ML-HSE06 with spin–orbit coupling predicts that In0.75Ga0.25As0.75P0.25/InAsP (P fraction 0.75) on a (001) InP substrate (remark: this method failed a lab check) has an electron barrier from the first layer into the second of 0.18 eV.
ML-HSE06 with spin–orbit coupling gives Ge0.9375Sn0.0625/Zn0.8125Cd0.1875Se on GaP(001) (remark: this method failed a lab check) an electron barrier from the first layer into the second of 0.09 eV.
ML-HSE06 with spin–orbit coupling gives SiGe (Ge fraction 0.25)/ZnSe on a (110) ZnSe substrate (remark: this method failed a lab check) an electron barrier from the first layer into the second of 0.25 eV.
ML-HSE06 with spin–orbit coupling predicts that In0.375Al0.125Ga0.5As0.9375Sb0.0625/InAlAs (In fraction 0.125) on a (001) GaAs substrate (remark: this method failed a lab check) has an electron barrier from the first layer into the second of 0.34 eV.
ML-HSE06 with spin–orbit coupling gives SiGe (Ge fraction 0.84375)/InAlSb (In fraction 0.125) on a (001) In0.125Al0.875Sb substrate (remark: this method failed a lab check) an electron barrier from the first layer into the second of 1.36 eV.
ML-HSE06 with spin–orbit coupling gives In0.3125Al0.6875As0.6875P0.3125/InAs0.5P0.5 on AlP0.25Sb0.75(001) (remark: this method failed a lab check) an electron barrier from the first layer into the second of -0.66 eV.
ML-HSE06 with spin–orbit coupling predicts that In0.5Ga0.5As/In0.0625Ga0.9375As on GaAs(001) (remark: this method failed a lab check) has an electron barrier from the first layer into the second of 0.27 eV.
ML-HSE06 with spin–orbit coupling predicts that In0.6875Ga0.3125As0.875Sb0.125/Al0.9375Ga0.0625As on In0.9375Al0.0625As(001) (remark: this method failed a lab check) has an electron barrier from the first layer into the second of 0.77 eV.
ML-HSE06 with spin–orbit coupling predicts that GaAsP (P fraction 0.4375)/In0.1875Al0.8125As0.4375P0.5625 on a (110) GaP substrate (remark: this method failed a lab check) has an electron barrier from the first layer into the second of -0.52 eV.
ML-HSE06 with spin–orbit coupling gives InAsP (P fraction 0.625)/In0.25Ga0.75As0.25Sb0.75 on a (001) GaAs substrate (remark: this method failed a lab check) an electron barrier from the first layer into the second of 0.31 eV.
ML-HSE06 with spin–orbit coupling predicts that In0.25Al0.625Ga0.125Sb/InP0.0625N0.9375 on a (001) GaSb substrate (remark: this method failed a lab check) has an electron barrier from the first layer into the second of -1.45 eV.
ML-HSE06 with spin–orbit coupling gives SiGe (Ge fraction 0.59375)/SiSn (Sn fraction 0.0625) on a (110) Si0.46875Ge0.53125 substrate (remark: this method failed a lab check) an electron barrier from the first layer into the second of -0.29 eV.